Estimated by a model fitted to DFT

| compound | space group | system | method | migration barrier [eV] |
|---|---|---|---|---|
| tetragonal O₂Zr | - | interstitial tellurium diffusion, 2- charge state | ML-predicted hybrid DFT (HSE06) | 1.26 |
| YOF | R-3m | Zr migration by the interstitial mechanism, rhombohedral, charge +4 | surrogate hybrid DFT (HSE06) | 2.12 |